Crystal, Symmetry, System, Theory, Result
NbVO5, P4/n, at 300 K, ML-r2SCAN, κ_lat without phonon-isotope scattering 5.6 W m-1 K-1
Be6PoSeTe4, "C2/m, monoclinic", -, ML-r2SCAN+rVV10, "average LTC at room temperature excluding isotope scattering, from r2SCAN Boltzmann transport calculations 31.6 W m-1 K-1"
Hf3MgO8Sr, "P212121, orthorhombic", for T = 300 K, ML-r2SCAN, κ_lat without phonon-isotope scattering 3.3 W m-1 K-1
O4Pt3Rb2, "Fmmm, orthorhombic", for T = 300 K, ML-r2SCAN+rVV10, κ_lat without phonon-isotope scattering 6.4 W m-1 K-1
K2Mg(NH2)4, P21/c, temperature: 300, ML-r2SCAN, "average LTC at room temperature excluding isotope scattering, from r2SCAN Boltzmann transport calculations 1.22 W m-1 K-1"
HNa2P, "Cmcm, orthorhombic", temperature: 300, ML-r2SCAN, "average LTC at room temperature excluding isotope scattering, from r2SCAN Boltzmann transport calculations 1.88 W m-1 K-1"
V3SeF7, C2/c, at 300 K, ML-r2SCAN+U, κ_lat without phonon-isotope scattering 4.7 W m-1 K-1
Li4P4Sr3, "Immm, orthorhombic", temperature: 300, ML-r2SCAN, "average LTC at room temperature excluding isotope scattering, from r2SCAN Boltzmann transport calculations 2.77 W m-1 K-1"
AlCoGd3S7, "P63, hexagonal", temperature: 300, ML-r2SCAN, "average LTC at room temperature excluding isotope scattering, from r2SCAN Boltzmann transport calculations 1.35 W m-1 K-1"
MnO6TiY2, "P21/c, monoclinic", for T = 300 K, ML-r2SCAN, κ_lat without phonon-isotope scattering 4.2 W m-1 K-1
Ba3Cl2O5Tm2, "I4/mmm, tetragonal", for T = 300 K, ML-r2SCAN, κ_lat without phonon-isotope scattering 1.91 W m-1 K-1
IrO8P2Tl, "C2/m, monoclinic", for T = 300 K, ML-r2SCAN, κ_lat without phonon-isotope scattering 2.39 W m-1 K-1
Ge2HfO6, "P-31m, trigonal", temperature: 300, ML-r2SCAN, "average LTC at room temperature excluding isotope scattering, from r2SCAN Boltzmann transport calculations 19.0 W m-1 K-1"
C3Cl4Cu3Na6S9Ta, "P-43m, cubic", temperature: 300, ML-r2SCAN, "average LTC at room temperature excluding isotope scattering, from r2SCAN Boltzmann transport calculations 0.40 W m-1 K-1"
BaSe, "Fm-3m, cubic", -, ML-r2SCAN, "average LTC at room temperature excluding isotope scattering, from r2SCAN Boltzmann transport calculations 9.5 W m-1 K-1"
Al2K2S6Te, "I4/m, tetragonal", -, ML-r2SCAN, "average LTC at room temperature excluding isotope scattering, from r2SCAN Boltzmann transport calculations 1.29 W m-1 K-1"